# A fitted model's guesses (not calculations)

According to ML-r2SCAN, CaPdIn in Pnma has a mean linear thermal expansion at 300 K of 15 ppm/K.
At the ML-r2SCAN level, FeGe₂ in Cmcm shows a mean linear thermal expansion at 300 K of 14 ppm/K.